Surrogate-model predictions

Q: What does ML-predicted r2SCAN+rVV10 give for Pm-3m TiRu(111) on Im-3m W(100)?
A: The interface separation energy is 5.4 J m⁻².

Q: What does ML-predicted r2SCAN+rVV10 give for a Fm3̄m TaC(100)/I4/mcm CoSn₂(101) junction?
A: The interface separation energy is 1.4 J m⁻².

Q: What does ML-predicted r2SCAN+rVV10 give for a P4̄2₁m BaS₃(001)/Fm3̄m CdO(100) junction?
A: The interface separation energy is 0.3 J m⁻².

Task: estimate the ML-predicted r2SCAN+rVV10 result for a P3̄1m Ta₂N(112̄1̄)/Im3̄m Na(110) junction.
Answer: interface separation energy 1.2 J m⁻²

Task: estimate the ML-predicted r2SCAN+rVV10 result for a R3̄ CaSnO₃(011̄2)/P4̄m2 InGaP₂(100) [zincblende (110)] junction.
Answer: interface separation energy 1.2 J m⁻²

Q: What does ML-predicted r2SCAN+rVV10 give for a P6₃mc GaN(0001)B/Fd3̄m Si(111) junction?
A: The interface separation energy is 2.4 J m⁻².

Task: estimate the ML-predicted r2SCAN+rVV10 result for a Pm3̄n Mo₃Ge(110)/P6₃/mmc Cr₂AlC(0001) junction.
Answer: interface separation energy 5.1 J m⁻²

Task: estimate the ML-predicted r2SCAN+rVV10 result for an Im3̄m Fe(110)/I4₁/amd Sn(110) junction.
Answer: interface separation energy 2.6 J m⁻²

Q: What does ML-predicted r2SCAN+rVV10 give for Pm-3m PdCu3(100) on Pm-3m ErMg(110)?
A: The interface separation energy is 3.4 J m⁻².

Q: What does ML-predicted r2SCAN+rVV10 give for a Pnma Co₂Si(100)/P4̄2₁m AgYTe₂(001) junction (remark: this method failed a lab check: work of separation)?
A: The interface separation energy is 1.9 J m⁻².

Task: estimate the ML-predicted r2SCAN+rVV10 result for a P6₃/mmc NiAs(101̄0)/Pnma YF₃(010) junction (remark: this method failed a lab check: work of separation).
Answer: interface separation energy 0.3 J m⁻²

Task: estimate the ML-predicted r2SCAN+rVV10 result for Pnma SrNbO3(100) on P213 RhSi(110).
Answer: interface separation energy 2.3 J m⁻²

Q: What does ML-predicted r2SCAN+rVV10 give for Pm-3m SrMg(111) on Fm-3m Rb2Te(111) (remark: this method failed a lab check: work of separation)?
A: The interface separation energy is 0.5 J m⁻².

Task: estimate the ML-predicted r2SCAN+rVV10 result for Pm-3m CsAu(100) on Pnma GeS(100).
Answer: interface separation energy 0.4 J m⁻²

Q: What does ML-predicted r2SCAN+rVV10 give for a P2₁2₁2₁ As₂O₅(100)/R3̄m LiRhO₂(101̄4) junction?
A: The interface separation energy is 2 J m⁻².

Task: estimate the ML-predicted r2SCAN+rVV10 result for a Pm3̄m NdCd(100)/I4̄2d CuGaS₂(110) junction (remark: this method failed a lab check: work of separation).
Answer: interface separation energy 2.2 J m⁻²